Wherever a method is named below, the value is a machine-learned estimate of what it would give, not a calculation or measurement. Some random noise has been added.

For the YB2/Si (111) heterointerface hosting an extra chlorine atom between lattice sites (remark: an idealized interface), the segregation energy expected from ML-DFT-r2SCAN is -3.91 eV.
The ML-DFT-r2SCAN value of the best-site segregation energy for the Ga/Si (001) interface with an interstitial niobium atom (remark: an idealized interface) is about -1.87 eV.
With the ML-DFT-r2SCAN functional, the best-site segregation energy for copper at an interstitial site at the interface that Si (001) forms with WC (remark: an idealized interface) works out to -1.0 eV.
[ML-DFT-r2SCAN] The interface segregation energy (referenced to the dopant inside the semiconductor, negative if the best interface site attracts it) for substitutional phosphorus at the interface of GdSi on Ge (001) (remark: an idealized interface) is -2.7 eV.
Method: ML-DFT-r2SCAN; property: best-site segregation energy (interface minus semiconductor interior); structure: aluminum at an interstitial site at the buried interface of amorphous SiO1.22N0.52-covered Si (001) (remark: an idealized interface; a learned potential made the glass); value: -1.5 eV.
Checked the ML-DFT-r2SCAN dopant segregation energy (positive if the dopant prefers the semiconductor interior to every interface site) for iron at an interstitial site at the interface of Si (110) with an overlayer of TaGe2 (remark: an idealized interface) and got -2.58 eV.
Applied to one gallium atom in place of a host Si atom at the plane of contact between amorphous Lu0.8Ti0.2O1.6 and Si (001) (remark: an idealized interface; a learned potential made the glass), ML-DFT-r2SCAN gives the interfacial dopant segregation energy as about 0.3 eV.
Here the segregation energy (dopant energy at the best interface site minus that inside the semiconductor) for interstitial palladium where Hf4CuSi4 (relaxed from COD 7213544) meets Si (110) (remark: an idealized interface) is given by ML-DFT-r2SCAN as -2.4 eV.
